Surrogate-model predictions

With surrogate r2SCAN+rVV10, we obtain for LaOF(101)/RbTbS2(0001) an interface separation energy of 0.26 J m-2.